Ca6Ba4Rb2K3Cl25 in Cmcm, #63 was studied in ML-r2SCAN, where its me* equals 0.8 m_0.

MnP-type RuP was studied in ML-r2SCAN, where its bulk modulus equals 208 GPa.

Within ML-r2SCAN, Be2CuPt in Fm-3m, #225 is found to have a plasma frequency of 8.5 eV.

Within ML-r2SCAN, the (001) facet of InNi3As in Pmmn, #59 is found to have a work function φ of 4.6 eV.

The (10-17) facet of BaSiF6 in R-3m, #166 (from the bulk band edges) was studied in ML-r2SCAN, where its VBM depth below vacuum equals 9.3 eV.

Within ML-r2SCAN+rVV10 with HSE06 band edges, Ir(001) in contact with fluorite-structured BaF2(111) is found to have an electron injection barrier of 4.2 eV.

CuMnV4O12 in C2 was studied in ML-r2SCAN+U, where its predicted Eg equals 0.5 eV.

amorphous Sr70Nb20Y10 oxide was studied in ML-r2SCAN with HSE06's shift (remark: a learned potential made the glass; this method failed a lab check), where its predicted Eg (Tauc) equals 4.5 eV.